Values estimated by a neural network for real and hypothetical materials (not calculations)

ML-r²SCAN predicts that the Ga impurity in Ag at T = 500 K has a free energy of segregation to grain boundaries of -0.19 eV.

ML-r²SCAN gives the (111) face of orthorhombic Rh$_2$FeB (space group Pnma, No. 62) a work function of 4.45 eV.

an ML model of a dielectric-dependent hybrid + spin-orbit coupling predicts that the β-Al$_{1.5}$In$_{0.25}$Ga$_{0.25}$O$_3$/β-(Al$_x$Ga$_{1-x}$)$_2$O$_3$ (x = 0.625) heterojunction, (001) orientation, at the in-plane lattice constant of β-Ga$_2$O$_3$ (remark: this method failed a lab check) has a hole barrier from the first layer into the second of -0.09 eV.

ML-r²SCAN predicts that rhombohedral MgCl$_2$ (anhydrous magnesium chloride) (space group R3m, No. 160) has a shear modulus of 10.3 GPa.

ML-r²SCAN predicts that a dilute Si solute in cubic Pd (palladium) (space group Fm$\bar{3}$m, No. 225) has a heat of solution from its element of -1.83 eV.

ML-r²SCAN predicts that Ba1 Bi2 Ge1 (space group P4/mmm, No. 123) has a predicted band gap of 0.00 eV.

ML-GW (G₀W₀@r²SCAN) gives C8H18Cl4N2O4Pt (space group P21/c) a predicted band gap of 4.85 eV.

ML-r²SCAN gives Cs2NaReO4 (space group I-4) a hole mass of 9.9 m_e.

ML-r²SCAN+U gives monoclinic Ni$_2$SrO$_4$ (space group P2$_1$/m, No. 11) an electron effective mass of 2.00 electron masses.

ML-r²SCAN gives tetragonal Ir$_2$TiLaGe (space group I$\bar{4}$m2, No. 119) a plasma frequency of 3.27 eV.

ML-r²SCAN+rVV10 with HSE06 band edges predicts that hexagonal CdSe (11$\bar{2}$0) on a tetragonal BaSrTi$_2$O$_6$ (110) [perovskite (100)] substrate has a valence offset (film less substrate) of 1.91 eV.

ML-r²SCAN predicts that the RuTi/HfSiO$_4$ interface (remark: a learned potential made the glass) has a unrelaxed work of separation of 2.26 J/m².

an ML model of a dielectric-dependent hybrid + spin-orbit coupling predicts that the KTa$_x$Sb$_{1-x}$O$_3$ (x = 0.75)/AgNbO$_3$ heterojunction, (001) orientation, at the in-plane lattice constant of CrInO$_3$ (remark: this method failed a lab check) has an electron barrier from the first layer into the second of -0.78 eV.

ML-r²SCAN+rVV10 gives the Pd (111)/Ta$_2$C (01$\bar{1}$1) interface (remark: this method failed a lab check) a work of separation of 4.45 J/m².

ML-r²SCAN predicts that orthorhombic Ga$_2$Ni$_5$Ba (space group Immm, No. 71) has a formation energy of -0.16 eV per atom.

ML-r²SCAN+rVV10 with HSE06 band edges gives C2/m Sr2Ru3O10(10-1) on Ima2 Ca2Ga2O5(010) (remark: this method failed a lab check) an electron barrier of 2.49 eV.